This document contains no calculations or measurements, only machine-learned estimates of what each named method would give. Some random noise has been added.

Evaluating the segregation energy (best interface site versus semiconductor bulk, negative values favour pile-up) for the N_i defect at the interface of a-Ga0.7La0.3O1.5 on Si(100) (remark: an idealized interface; a learned potential made the glass) with estimated r²SCAN gives about -0.8 eV.
For the Ga-Au pair (Ga_Ge–Auᵢ) in zinc-blende Si₀.₅Ge₀.₅ (long-range-ordered alloy), estimated HSE gives the binding energy (positive if they attract) (between neutral defects) as about 1.21 eV.
In the estimated r²SCAN description of interstitial Au sitting between the HfGe film and the Si(100) surface (remark: an idealized interface), the best-site segregation energy (interface minus semiconductor interior) is about -2.85 eV.
The entry for the Au(111)/Sc2O3(110) (bixbyite type) junction incorporating O at 0.72 monolayer coverage (remark: not checked against measurements) records the estimated r²SCAN relaxed separation work (lower of the values for leaving the impurity on the film or on the substrate) as 0.91 J/m^2.
The short answer is that the estimated r2SCAN+rVV10 relaxed work of adhesion for a layer of Au(111) on a substrate of BaO-terminated BaZrO3(001) (cubic perovskite type) with 0.71 ML of C sandwiched between them (remark: this method failed a lab check: a work of adhesion's change between two substrates) is 0.98 J/m^2.
The predicted segregation energy per dopant atom for a single Mn interstitial at the buried interface of NbB-covered Si(111) (remark: an idealized interface), using estimated r²SCAN, is about -2.0 eV.
